compound & functional & work of adhesion W$_{adh}$ for rigid separation [J m⁻²] \\
\hline
platinum (100)/single-layer palladium diselenide contact & ML-r2SCAN+rVV10 & 2.27 \\
dicalcium nitride/single-layer lead iodide contact & ML-r2SCAN+rVV10 & 2.64 \\